Machine-learning estimates for real and hypothetical materials:

| Formula | Functional | Remark | Static k value |
|---|---|---|---|
| ZnAsTeSe glass (atomic ratio Zn:As:Te:Se = 16:14:49:21) | ML-r2SCAN | a learned potential made the glass | 21.3 |